{"compound": "amorphous In55Al26Sn19 oxide", "method": "ML-r2SCAN+rVV10", "remark": "a learned potential made the glass", "E-modulus [GPa]": 120}
{"compound": "amorphous Ti0.7Ta0.3O1.56P0.39 on GaN", "method": "ML-r2SCAN with hybrid band edges", "remark": "a learned potential made the glass; this method failed a lab check", "conduction band offset (insulator relative to the semiconductor) [eV]": 0.80}
{"compound": "tetragonal Ag₂InLuTe₄", "space_group": "I4̄, tetragonal", "method": "ML-r2SCAN", "heat of formation [eV/atom]": -0.61}
{"compound": "monoclinic K₃PaCl₇", "space_group": "Cm, monoclinic", "method": "ML-r2SCAN+rVV10", "estimated band gap Eg [eV]": 1.15}